Estimates, from a fitted model

ML-estimated maximum zone-centre phonon frequency [wavenumbers]:
Ba3Mo2N6 | 960
hexagonal Mg2Sb2Zn2O (P63/mmc) | 404
Sm2Gd2Al2S9 | 430
NbLaBa2S6 | 412
Pt3Cr4Rb12Br30 | 258
Mg0.8Pb0.2WO4 | 938
Ge0.06Sn0.94Se2 | 267
NaV(CO3)2 | 1542